Machine-learning estimates, not calculations

Compound  Symmetry  System  Method  Result
h-boron nitride  -  Cd–Si defect pair (CdB–SiB)  ML-predicted HSE  E<sub>bind</sub> (E<sub>F</sub> at the VBM, isolated defects minus complex) -0.01 eV
polar orthorhombic hafnia  No. 29  Be–Cu defect pair (Be<sub>Hf</sub>–Cu<sub>i</sub>)  surrogate HSE  E<sub>bind</sub> (Be<sub>Hf</sub> (q = +1) + Cu<sub>i</sub> (q = +2) -> (Be<sub>Hf</sub>–Cu<sub>i</sub>) (q = +3), isolated defects minus complex) 1.26 eV
diamond cubic silicon  No. 227  Ag–C defect pair (AgSi–CSi)  ML-predicted HSE  E<sub>bind</sub> (E<sub>F</sub> at the VBM, isolated defects minus complex) 0.72 eV
zinc-blende ZnS  -  C–N defect pair (CZn–NS)  surrogate HSE  E<sub>bind</sub> (C<sub>Zn</sub> (q = 0) + N<sub>S</sub> (q = -1) -> (C<sub>Zn</sub>–N<sub>S</sub>) (q = -1), isolated defects minus complex) 0.92 eV
zinc-blende gallium(III) arsenide  -  Ga–C defect pair (Ga<sub>As</sub>–C<sub>i</sub>)  estimated HSE  E<sub>bind</sub> (Ga<sub>As</sub> (q = -2) + C<sub>i</sub> (q = 0) -> (Ga<sub>As</sub>–C<sub>i</sub>) (q = -2), isolated defects minus complex) 0.9 eV
wurtzite ZnO  P63mc  N on O's site next to interstitial Na  surrogate HSE  E<sub>bind</sub> (N<sub>O</sub> (q = +3) + Na<sub>i</sub> (q = +1) -> (N<sub>O</sub>–Na<sub>i</sub>) (q = +4), isolated defects minus complex) -1.15 eV
monoclinic HZO  No. 7  Sb–Y defect pair (SbHf–YHf), ordered alloy  ML-predicted HSE  E<sub>bind</sub> (Sb<sub>Hf</sub> (q = +1) + Y<sub>Hf</sub> (q = -1) -> (Sb<sub>Hf</sub>–Y<sub>Hf</sub>) (q = 0), isolated defects minus complex) 0.22 eV
alpha-quartz germania  -  Ag–Fe defect pair (AgGe–FeGe)  ML-estimated HSE  E<sub>bind</sub> (Ag<sub>Ge</sub> (q = 0) + Fe<sub>Ge</sub> (q = 0) -> (Ag<sub>Ge</sub>–Fe<sub>Ge</sub>) (q = 0), isolated defects minus complex) 1.23 eV
sphalerite zinc(II) selenide  -  Cl–Te defect pair (ClSe–TeSe)  ML-predicted HSE  E<sub>bind</sub> (neutral pair from neutral constituents, isolated defects minus complex) 0.11 eV
α-Al2O3  R-3c  Si on O's site next to interstitial Na  ML-estimated HSE  E<sub>bind</sub> (Si<sub>O</sub> (q = 0) + Na<sub>i</sub> (q = +1) -> (Si<sub>O</sub>–Na<sub>i</sub>) (q = +1), isolated defects minus complex) 0.5 eV
cubic magnesia  No. 225  Sn–Y defect pair (SnMg–YMg)  estimated HSE  E<sub>bind</sub> (E<sub>F</sub> at the VBM, isolated defects minus complex) -0.86 eV
2H-aluminum nitride  -  vacancy–Ni defect pair (V<sub>N</sub>–Ni<sub>i</sub>)  ML-predicted HSE  E<sub>bind</sub> (neutral pair from neutral constituents, isolated defects minus complex) 1.63 eV
wurtzite gallium(III) nitride  -  Li–vacancy defect pair (LiGa–VGa)  ML-estimated HSE  E<sub>bind</sub> (neutral pair from neutral constituents, isolated defects minus complex) 1.85 eV
monoclinic ZrO2  P21/c  Mn on Zr's site next to interstitial Be  ML-predicted HSE  E<sub>bind</sub> (Mn<sub>Zr</sub> (q = -1) + Be<sub>i</sub> (q = +2) -> (Mn<sub>Zr</sub>–Be<sub>i</sub>) (q = +1), isolated defects minus complex) 1.12 eV
quartz (silicon dioxide)  No. 154  Al–vacancy defect pair (AlSi–VSi)  ML-HSE  E<sub>bind</sub> (Al<sub>Si</sub> (q = -1) + V<sub>Si</sub> (q = -4) -> (Al<sub>Si</sub>–V<sub>Si</sub>) (q = -5), isolated defects minus complex) -2.17 eV
C-type yttria  -  Ga–H defect pair (Ga<sub>Y</sub>–H<sub>i</sub>)  estimated HSE  E<sub>bind</sub> (neutral pair from neutral constituents, isolated defects minus complex) 0.91 eV
zinc-blende aluminum arsenide  -  Ca–Li defect pair (CaAl–LiAl)  estimated HSE  E<sub>bind</sub> (neutral pair from neutral constituents, isolated defects minus complex) 0.61 eV
CaF2  Fm-3m  interstitial N next to interstitial N  ML-estimated HSE  E<sub>bind</sub> (N<sub>i</sub> (q = 0) + N<sub>i</sub> (q = 0) -> (N<sub>i</sub>–N<sub>i</sub>) (q = 0), isolated defects minus complex) 1.49 eV
2H-molybdenum disulphide  -  Lu–N defect pair (LuMo–NS)  ML-predicted HSE  E<sub>bind</sub> (Lu<sub>Mo</sub> (q = -1) + N<sub>S</sub> (q = 0) + h⁺ -> (Lu<sub>Mo</sub>–N<sub>S</sub>) (q = 0), isolated defects minus complex) 0.63 eV
zinc-blende silicon carbide  -  Te–Fe defect pair (Te<sub>C</sub>–Fe<sub>i</sub>)  surrogate HSE  E<sub>bind</sub> (Te<sub>C</sub> (q = +2) + Fe<sub>i</sub> (q = +1) -> (Te<sub>C</sub>–Fe<sub>i</sub>) (q = +3), isolated defects minus complex) -0.95 eV
C  Fd-3m  N on C's site next to interstitial Li  ML-estimated HSE  E<sub>bind</sub> (E<sub>F</sub> at the CBM, isolated defects minus complex) 2.69 eV
InGaZnO4  P2/m  Ba on Ga's site next to Br on O's site, an ordered alloy  surrogate HSE  E<sub>bind</sub> (Ba<sub>Ga</sub> (q = 0) + Br<sub>O</sub> (q = +1) -> (Ba<sub>Ga</sub>–Br<sub>O</sub>) (q = +1), isolated defects minus complex) 0.62 eV
tetragonal SrTiO3  I4/mcm  P on Sr's site next to interstitial Cu  ML-HSE  E<sub>bind</sub> (Fermi level at the host's own trapped hole's level, isolated defects minus complex) -0.7 eV
c-indium(III) oxide  -  Mo–Mn defect pair (Mo<sub>In</sub>–Mn<sub>i</sub>)  estimated HSE  E<sub>bind</sub> (Mo<sub>In</sub> (q = +1) + Mn<sub>i</sub> (q = +1) -> (Mo<sub>In</sub>–Mn<sub>i</sub>) (q = +2), isolated defects minus complex) 0.29 eV
cubic zinc telluride  No. 216  La–Cl defect pair (La<sub>Zn</sub>–Cl<sub>i</sub>)  surrogate HSE  E<sub>bind</sub> (neutral pair from neutral constituents, isolated defects minus complex) 2.4 eV
ceria (CeO2)  Fm-3m  As on Ce's site next to Ca on Ce's site  ML-HSE  E<sub>bind</sub> (E<sub>F</sub> at midgap, isolated defects minus complex) 0.62 eV
rutile SnO2  P42/mnm  C on O's site next to Cu on Sn's site  estimated HSE  E<sub>bind</sub> (neutral pair from neutral constituents, isolated defects minus complex) 7.07 eV
rhombohedral LAO  -  Mo–vacancy defect pair (MoAl–VO)  ML-estimated HSE  E<sub>bind</sub> (Mo<sub>Al</sub> (q = +3) + V<sub>O</sub> (q = +2) -> (Mo<sub>Al</sub>–V<sub>O</sub>) (q = +5), isolated defects minus complex) -0.86 eV
zinc-blende SiGe  -  Mg–P defect pair (MgSi–PSi), ordered alloy  ML-estimated HSE  E<sub>bind</sub> (E<sub>F</sub> at the CBM, isolated defects minus complex) 0.67 eV
diamond-cubic germanium  No. 227  Cl–K defect pair (Cl<sub>i</sub>–K<sub>i</sub>)  surrogate HSE  E<sub>bind</sub> (Cl<sub>i</sub> (q = +1) + K<sub>i</sub> (q = +1) -> (Cl<sub>i</sub>–K<sub>i</sub>) (q = +2), isolated defects minus complex) 0.05 eV
cubic copper(I) oxide  No. 224  Al–C defect pair (AlCu–CCu)  ML-predicted HSE  E<sub>bind</sub> (Al<sub>Cu</sub> (q = +1) + C<sub>Cu</sub> (q = +1) -> (Al<sub>Cu</sub>–C<sub>Cu</sub>) (q = +2), isolated defects minus complex) 0.22 eV
zinc-blende gallium(III) phosphide  -  Cd–Na defect pair (CdGa–NaGa)  estimated HSE  E<sub>bind</sub> (E<sub>F</sub> at the CBM, isolated defects minus complex) -0.69 eV